Surrogate-model predictions

At the estimated HSE06 hybrid DFT level, the (Ca_Al–Zn_Al) defect complex in alpha-Al2O3 shows a binding energy (positive if they attract) (Ca_Al(+1) + Zn_Al(0) → Ca_Al–Zn_Al(+1)) of 0.61 eV. According to estimated HSE06 hybrid DFT, the (O_N–Y_Ga) defect complex in hexagonal GaN has a binding energy (positive if they attract) (O_N(+1) + Y_Ga(0) → O_N–Y_Ga(+1)) of 0.45 eV.